Estimates, from a fitted model

# ML-estimated band gap [electron volts]; ML-estimated static dielectric constant; ML-estimated enthalpy of formation from the elements [eV per atom]
Rh2S2.95Se0.05 0.74 22 -0.54
KAsS2 2.23 11 -0.73
TbH2I 2.68 12 -1.0
MgSnP2 1.92 11 -0.42
Bi9LaMo3O24 [C2] 2.81 43 -1.7
Sr3Zn3Si2S3O7 4.48 9 -2.5
Cs3AsSb3Se9 1.42 18 -0.61
KB3Sb2S10 2.51 13 -0.54
CsPdCl0.18Br2.82 1.75 6.7 -1.2
Eu0.97Ba0.03Se 2.15 12 -2.3
AgAsI4 1.92 14 -0.19
Sr3MoS6 1.77 14 -1.6
BaTi0.08Zr0.92O3 4.17 59 -3.7
AlBi3CaCe6O16 2.48 29 -3.1
OsAsSe 0.99 22 -0.36
Rb4Zn4Ge7Se20 2.30 9 -0.71
Sb0.56Bi0.44SeI 1.44 50 -0.31
Lu2V10SiO30 2.62 12 -2.6
Cs2HgS2(H2O)2 2.95 9 -0.9
Sc0.6Yb0.4PdSb 0.22 22 -1.1
KAg2SbTe4 0.75 17 -0.31
AgAl0.75Ga0.25SiSe4 2.77 9 -0.65
LaTlS2 2.46 21 -1.7
GdPr3O6 4.44 22 -3.7